Approximate values from a learned model for real and hypothetical materials

formula & theory & density [g cm⁻³] \\
\hline
amorphous As54Al35Sc11 oxynitride with 26% N & an ML model of a learned potential & 3.80 \\
melt-quenched amorphous Sr₂₁.₉Si₁₅.₅Ta₅.₆O₃₇.₇N₁₉.₄ & an ML model of a learned potential & 4.48 \\